## TlSnSe₃ (P-1)
ML-r2SCAN+rVV10 results
hole effective mass: 0.94 mₑ